ML estimates for possibly hypothetical materials:

With ML-r2SCAN, we obtain for a ZnMnPb2O6(010) slab (space group C2/c) a valence band maximum below the vacuum level of 5.32 eV.